# Approximate values from a learned model

Se-Te-As glass (31 at.% Te and 8 at.% As, balance Se) | ML-r2SCAN+rVV10 (remark: a learned potential made the glass) | formation energy 0.1 eV/atom
Te-As-Se-S glass (28 at.% As, 19 at.% Se and 18 at.% S, balance Te) | ML-r2SCAN+rVV10 (remark: a learned potential made the glass) | formation energy 0.0 eV/atom
S-Ge-Si glass (24 at.% Ge and 15 at.% Si, balance S) | ML-r2SCAN+rVV10 (remark: a learned potential made the glass) | formation energy -0.4 eV/atom
Te-Ge-Se-P glass (37 at.% Ge, 12 at.% Se and 9 at.% P, balance Te) | ML-r2SCAN+rVV10 (remark: a learned potential made the glass) | formation energy 0.0 eV/atom
niobium tellurium oxide glass (Te/(Nb+Te) = 0.44) | ML-r2SCAN+rVV10 (remark: a learned potential made the glass) | formation energy -2.1 eV/atom
amorphous C84H16 at 3.156 g/cm³ | ML-r2SCAN+rVV10 (remark: a learned potential made the glass) | formation energy 0.5 eV/atom
non-crystalline Al-Si-Ni (16 at.% Si and 6 at.% Ni, balance Al) | ML-DFT (r2SCAN) (remark: a learned potential made the glass) | formation energy 0.0 eV/atom
As-Te-P glass (37 at.% Te and 5 at.% P, balance As) | ML-r2SCAN+rVV10 (remark: a learned potential made the glass) | formation energy 0.1 eV/atom
Ge-Pb-In glass (37 at.% Pb and 19 at.% In, balance Ge) | ML-r2SCAN+rVV10 (remark: a learned potential made the glass) | formation energy 0.1 eV/atom
niobium bismuth aluminum oxide glass (Bi/(Nb+Bi+Al) = 0.19, Al/(Nb+Bi+Al) = 0.08) | ML-r2SCAN+rVV10 (remark: a learned potential made the glass) | formation energy -2.7 eV/atom
Te-Sb-In glass (19 at.% Sb and 13 at.% In, balance Te) | ML-r2SCAN+rVV10 (remark: a learned potential made the glass) | formation energy -0.1 eV/atom
non-crystalline Fe-B-Co (27 at.% B and 9 at.% Co, balance Fe) | ML-DFT (r2SCAN) (remark: a learned potential made the glass) | formation energy 0.0 eV/atom